{"formula": "RhSi on GaN(10-10)", "xc": "ML-r2SCAN", "interface energy E_int [J/m^2]": 1.64}
{"formula": "Ta2Si on CdTe(110)", "xc": "ML-r2SCAN", "interface energy E_int [J/m^2]": 1.50}
{"formula": "TaGe2/O-terminated diamond(001) interface", "xc": "ML-r2SCAN", "interface energy E_int [J/m^2]": -1.74}
{"formula": "ScGe/CdZnTe2(001) interface", "xc": "ML-r2SCAN", "interface energy E_int [J/m^2]": -0.07}